melt-quenched amorphous Ga-Zr-O (cation ratio Ga:Zr = 67:33)
functional: ML-r2SCAN+rVV10
remark: a learned potential made the glass
formation energy E_f: -2.59 eV atom⁻¹

melt-quenched amorphous Ga45O30.3N24.8
functional: ML-r2SCAN+rVV10
remark: a learned potential made the glass
formation energy E_f: -1.30 eV atom⁻¹

amorphous Fe37B32Co22Sc9
functional: ML-r2SCAN
remark: a learned potential made the glass
formation energy E_f: -0.11 eV atom⁻¹

melt-quenched amorphous Zn-W-In-Si-O (cation ratio Zn:W:In:Si = 51:23:15:11)
functional: ML-r2SCAN+rVV10
remark: a learned potential made the glass
formation energy E_f: -2.01 eV atom⁻¹